Machine-learning estimates, not calculations

crystal & space group & case & theory & result \\
\hline
wurtzite GaN & P63mc & interstitial Be next to interstitial F & surrogate hybrid DFT (HSE06) & pairing energy (positive if bound) for (Be$_{\mathrm{i}}$-F$_{\mathrm{i}}$)$^{•}$ from Be$_{\mathrm{i}}^{••}$ + F$_{\mathrm{i}}$′ 1.62 eV \\
rutile titanium dioxide & P4$_{2}$/mnm & lithium–boron complex (Li$_{\mathrm{i}}$–B$_{\mathrm{Ti}}$) & ML-estimated hybrid DFT (HSE06) & pairing energy (positive if bound) for (B$_{\mathrm{Ti}}$-Li$_{\mathrm{i}}$)$^{•}$ from B$_{\mathrm{Ti}}^{×}$ + Li$_{\mathrm{i}}^{•}$ 0.52 eV \\
corundum (aluminum oxide) & - & sodium–chlorine complex (Na$_{\mathrm{i}}$–Cl$_{\mathrm{i}}$) & estimated hybrid DFT (HSE06) & pairing energy (positive if bound) for (Cl$_{\mathrm{i}}$-Na$_{\mathrm{i}}$)$^{•}$ from Cl$_{\mathrm{i}}^{×}$ + Na$_{\mathrm{i}}^{•}$ 0.36 eV \\
monoclinic hafnia & - & manganese–calcium complex (MnHf–CaHf) & ML-predicted hybrid DFT (HSE06) & pairing energy (positive if bound) for (Ca$_{\mathrm{Hf}}$-Mn$_{\mathrm{Hf}}$)′′′′′ from Ca$_{\mathrm{Hf}}$′′ + Mn$_{\mathrm{Hf}}$′′′ -1.19 eV \\
3C-silicon carbide & F$\bar{4}$3m & chromium–oxygen complex (Cr$_{\mathrm{i}}$–O$_{\mathrm{C}}$) & ML-hybrid DFT (HSE06) & pairing energy (positive if bound) for neutral pair from neutral constituents 1.68 eV \\
beta-Ga2O3 & C2/m & Mo on Ga's site next to interstitial Li & surrogate hybrid DFT (HSE06) & pairing energy (positive if bound) for (Mo$_{\mathrm{Ga}}$-Li$_{\mathrm{i}}$)$^{••••}$ from Mo$_{\mathrm{Ga}}^{•••}$ + Li$_{\mathrm{i}}^{•}$ -1.01 eV \\
zinc-blende gallium arsenide & - & chromium–hafnium complex (Cr$_{\mathrm{i}}$–Hf$_{\mathrm{Ga}}$) & ML-estimated hybrid DFT (HSE06) & pairing energy (positive if bound) for (Hf$_{\mathrm{Ga}}$-Cr$_{\mathrm{i}}$)$^{••}$ from Hf$_{\mathrm{Ga}}^{•}$ + Cr$_{\mathrm{i}}^{•}$ -0.11 eV \\
diamond cubic silicon & - & platinum–gold complex (PtSi–AuSi) & ML-estimated hybrid DFT (HSE06) & pairing energy (positive if bound) for Fermi level in the middle of the gap 1.48 eV \\
zinc-blende AlAs & F-43m & N on As's site next to interstitial H & estimated hybrid DFT (HSE06) & pairing energy (positive if bound) for (N$_{\mathrm{As}}$-H$_{\mathrm{i}}$)$^{•}$ from N$_{\mathrm{As}}^{×}$ + H$_{\mathrm{i}}^{•}$ 1.06 eV \\
m-zirconium dioxide & - & fluorine–cadmium complex (F$_{\mathrm{i}}$–Cd$_{\mathrm{Zr}}$) & ML-hybrid DFT (HSE06) & pairing energy (positive if bound) for neutral pair from neutral constituents 1.16 eV \\
monoclinic InGaZnO$_{4}$ (IGZO) & P2/m & aluminum–aluminum complex (AlIn–AlIn), long-range-ordered alloy & ML-estimated hybrid DFT (HSE06) & pairing energy (positive if bound) for neutral pair from neutral constituents -0.11 eV \\
B4 zinc oxide & - & lithium–chlorine complex (Li$_{\mathrm{i}}$–Cl$_{\mathrm{i}}$) & estimated hybrid DFT (HSE06) & pairing energy (positive if bound) for (Cl$_{\mathrm{i}}$-Li$_{\mathrm{i}}$)$^{••}$ from Cl$_{\mathrm{i}}^{•}$ + Li$_{\mathrm{i}}^{•}$ -0.23 eV \\